The numbers that follow are not calculations or measurements: all are machine-learned estimates of what the specified method would give. Some random noise has been added.

The estimated HSE06 prediction for the Eb (neutral defects, > 0 is attractive) of a vacancy of O next to Bi on O's site in HfSiO4 (I41/amd) is 4.5 eV.
The estimated HSE06 result for the E<sub>bind</sub> for neutral pair from neutral constituents (positive if bound) of Au on Al's site next to interstitial Ru in theta-Al2O3 (C2/m) is 5.8 eV.
Using estimated HSE06, we find that the pairing energy (neutral pair from neutral constituents, positive = bound) for P on O's site next to interstitial Co in rutile TiO2 (P42/mnm) is about 1.4 eV.
At the estimated HSE06 level, the association energy for neutral pair from neutral constituents (> 0 is attractive) for Ga on Si's site next to Sc on Si's site in α-quartz SiO2 (P3221) is 0.38 eV.
Estimated binding energy (energy cost of separating the pair) for neutral defects for a complex of a Sc atom occupying a W lattice site and a C atom occupying a Se lattice site in 2H-Se₂W (estimated HSE06): about 0.7 eV.
For a system consisting of the H(O)-Pdᵢ associate in cubic indium oxide, the estimated HSE06 pairing energy (neutral defects, isolated defects minus complex) is 2.44 eV.
